monoclinic LaInGeS4 (No. 4), S_i by ML-r2SCAN+rVV10 with HSE06 band edges (remark: further charges may be stable) => transition level above valence band (+1/0) 0.3 eV
AuAsO4 (C2/c), Cl on O's site by ML-HSE06 hybrid DFT (remark: further charges may be stable) => transition level above valence band (+1/0) 2.2 eV